Machine-learning estimates:

an ML model of a learned potential run on amorphous Ga14Si9Te69S8 finished: density (d) = 4.97 g/cc
ML-r²SCAN run on Au2GeMoO6 (P-1) finished: ε(0) = 13.5
ML-r2SCAN with HSE06's shift run on amorphous Ni46B30Lu24 oxynitride with 40% N (remark: a learned potential made the glass; this method failed a lab check) finished: predicted Tauc bandgap E_g = 3.38 eV
ML-r²SCAN run on a-Ta0.77Bi0.15Ti0.08O2.31 (remark: a learned potential made the glass) finished: dielectric constant κ (static) = 21.4